A fitted model's guesses for materials that may not exist (not calculations)

Formula; Space group; Functional; Net magnetic moment [μB/atom]
Zr3C2Sb; P6_3/mmc; ML-r2SCAN; 0.000
LaNbFeCo2Sn5; R-3m; ML-r2SCAN; 0.001
Ru4Pt7; P-1; ML-r2SCAN; 0.001
ScCl3; Imma; ML-r2SCAN+rVV10; 0.000
Hf2CGa2; R-3m; ML-r2SCAN+rVV10; 0.000
Zr10Mn3Cr15Co2; Cmmm; ML-r2SCAN; 0.005
Hf2TaO2N; Amm2; ML-r2SCAN; 0.000
HfVO4; C2/m; ML-HSE06; 0.000
Yb16Mg7ScO48; Fmmm; ML-r2SCANh; 0.043
SrMnBiBr; P4/nmm; ML-HSE06; 0.000
CsTh2Br5; P-1; ML-r2SCAN+rVV10; 0.001
TiV5C3; C2/m; ML-r2SCAN+rVV10; 0.000
Na4CoIr3S8; R-3m; ML-r2SCAN; 0.000
LaAgSb4Po4; R-3m; ML-r2SCAN; 0.000
Ir4Sc; Pm; ML-r2SCAN; 0.000
Ag6MgSe4; I-42m; ML-r2SCAN; 0.000